At the ML-r2SCAN and HSE06 level, AgAlTe2 (Pmc21) shows an electronic part of the relative permittivity (εel) of 7.2.
According to ML-r²SCAN, Ba3ZnPtO6 (R-3c) has a r2SCAN-calculated ε_inf of 4.6.
According to ML-r²SCAN, NdMg2VInN5 (P-1) has an electronic part of the relative permittivity (εel) of 6.6.
According to ML-HSE, Ca3ZnNb2O9 (P-3m1) has an electronic part of the relative permittivity (εel) of 4.3.
At the ML-r²SCAN level, BaAg2CrS4 (I222) shows a r2SCAN-calculated ε_inf of 9.
At the ML-PBEsol+U level, Sr3BeMo3P4O22 (I4/m) shows an electronic part of the relative permittivity (εel) of 3.5.
At the ML-HSE level, HoEuO3 (Pnma) shows an electronic part of the relative permittivity (εel) of 4.0.
At the ML-r²SCAN level, BaPbS2 (P21/c) shows a r2SCAN-calculated ε_inf of 6.5.
At the ML-r2SCAN and HSE06 level, Ga2Si2O7 (P-1) shows an electronic part of the relative permittivity (εel) of 3.0.
At the ML-HSE level, RbCuF6 (P31m) shows an electronic part of the relative permittivity (εel) of 2.7.
At the ML-HSE level, Gd11LuAl20O48 (F222) shows an electronic part of the relative permittivity (εel) of 3.5.
At the ML-r²SCAN level, Zr2MoO4(SbO4)2 (Pbcn) shows a r2SCAN-calculated ε_inf of 3.3.
At the ML-r²SCAN level, RaZrO3 (Amm2) shows a r2SCAN-calculated ε_inf of 4.5.
At the ML-PBEsol+U level, Ag2CuO2 (Immm) shows an electronic part of the relative permittivity (εel) of 10.
According to ML-r²SCAN, La5Mg3Ge9As3N22 (C2/c) has a r2SCAN-calculated ε_inf of 5.9.
At the ML-HSE level, Ba2Hf3PdF18 (P2/c) shows an electronic part of the relative permittivity (εel) of 2.3.